Machine-learning estimates, not calculations

h-BN (space group P63/mmc), Zn on B's site next to a vacancy of B; ML-predicted HSE06 (remark: shallow levels aren't counted); charge-state transition level (+/0) referenced to the VBM: 0.57 eV
monoclinic hafnia, arsenic-sodium pair (As_O–Na_i); ML-predicted HSE06 (remark: shallow levels aren't counted); charge-state transition level (6+/4+) referenced to the VBM: 1.5 eV
wurtzite aluminum nitride, selenium-vacancy pair (Se_N–Vac_N); surrogate HSE06 (remark: shallow levels aren't counted); charge-state transition level (+/0) referenced to the VBM: 3.98 eV
low quartz (silica), phosphorus-fluorine pair (P_O–F_i); ML-predicted HSE06 (remark: shallow levels aren't counted); charge-state transition level (-/2-) referenced to the VBM: 5.35 eV
corundum (aluminum oxide), chlorine-tin pair (Cl_O–Sn_Al); ML-estimated HSE06 (remark: shallow levels aren't counted); charge-state transition level (0/2-) referenced to the VBM: 7.75 eV
β-gallium(III) oxide, boron-selenium pair (B_Ga–Se_O); surrogate HSE06 (remark: shallow levels aren't counted); charge-state transition level (5+/4+) referenced to the VBM: 0.27 eV
α-gallium nitride, beryllium-tungsten pair (Be_Ga–W_Ga); estimated HSE06 (remark: shallow levels aren't counted); charge-state transition level (2+/+) referenced to the VBM: 1.7 eV
m-zirconium dioxide, chromium-fluorine pair (Cr_i–F_i); ML-predicted HSE06 (remark: shallow levels aren't counted); charge-state transition level (0/-) referenced to the VBM: 4.14 eV